Estimated by a model fitted to DFT

carborundum (F4̄3m), diffusion of the Co_Si-Vac_Si complex, 3C, charge state +2 by estimated DFT-r2SCAN → migration barrier 5.35 eV